| crystal | space group | theory | remark | result |
|---|---|---|---|---|
| MgS0.4375Se0.5625/InP on In0.375Al0.625As(001) | - | ML-HSE06 + spin-orbit coupling | this method failed a lab check | conduction band offset ΔE$_c$ (positive if lower in MgS$_{0.4375}$Se$_{0.5625}$) -0.79 eV |
| Co$_2$NiGeO$_6$ | No. 129 | ML-r2SCAN meta-GGA | - | static dielectric constant κ 12.2 |